Estimates, from a fitted model

For each compound: ML-estimated refractive index; ML-estimated bulk modulus [GPa]; ML-estimated enthalpy of formation [eV/at.]
NdLuO3: 2.10 159 -3.83
Li2ZnF4H4O2 [P4_2/mnm]: 1.42 44.2 -2.05
LiGa(SeO4)2: 1.71 49.1 -1.30
Fe0.25Co0.75Br3: 2.40 14.0 -0.63
Li8MgN2F4: 1.66 63 -1.99
Bi2Be(TeO3)4: 2.21 43.4 -1.36
NaSm(SiO3)2: 1.68 91 -3.27
Cl1.84F0.16O7: 1.53 11.3 -0.12
CdF2H4O2: 1.50 31.2 -1.49
AgAlI4: 2.04 12.5 -0.69
LiScMo2O8: 2.05 90 -2.49
Ce0.05Eu0.95Se: 2.47 52 -2.32
CsAlZrO4: 1.76 70 -3.30
K3LiFeCl6: 1.60 22.2 -1.92
SBrF11: 1.43 10.2 -1.37
Lu2TiTe5: 3.47 40.1 -1.20